ML-r2SCAN+rVV10 gives MoTe2 monolayer in contact with Ta(100) an unrelaxed W_sep of 1.91 J/m^2.